Estimates, from a fitted model

Table. ML-estimated stiffness coefficient C44 [GPa].
Pd$_{0.82}$Y$_{0.18}$ [Fm-3m] is 59
Cu0.8Au0.2 is 71
Sr$_{3}$MgV$_{2}$O$_{9}$ is 61
CoV is 100
Fe$_{0.08}$Cu$_{0.92}$ is 74
Mn3Al2(CO4)3 [Ia-3d] is 60
Na0.25Cs0.75I is 5.8
V$_{4}$Sn$_{36}$Pt is 28
Si$_{5}$H$_{12}$S$_{4}$ is 3.2
NbVO$_{5}$ is 47
Cl$_{6}$NaRb$_{2}$Sb is 8
SnMo$_{2}$S$_{6}$Se$_{2}$ is 14
Zr$_{3}$W$_{2}$C$_{5}$ is 200
FeMnF$_{6}$ [R-3m] is 38
Rh3Au [Fm-3m] is 130
Mg$_{2}$Ge$_{0.95}$Si$_{0.05}$ [Fm-3m] is 46